| Formula | Space group | Case | Theory | Remark | Result |
|---|---|---|---|---|---|
| Ni2PdSi | P21 | - | ML-r2SCAN+rVV10 | - | bulk modulus B 217 GPa |
| SbSnInTe | P6₃mc | - | ML-DFT-HSE06 | - | estimated energy band gap 0.3 eV |
| interface of In₀.₅₆₂₅Al₀.₄₃₇₅As₀.₈₇₅P₀.₁₂₅ with In₀.₂₅Al₀.₃₇₅Ga₀.₃₇₅As on a (110) InP substrate | - | - | ML-HSE06 with spin–orbit coupling | this method failed a lab check | hole barrier from In₀.₅₆₂₅Al₀.₄₃₇₅As₀.₈₇₅P₀.₁₂₅ into In₀.₂₅Al₀.₃₇₅Ga₀.₃₇₅As -0.2 eV |
| TcSeO₄(001) | P2₁ | from the bulk band edges | ML-DFT-HSE06 | - | ionisation energy 7.6 eV |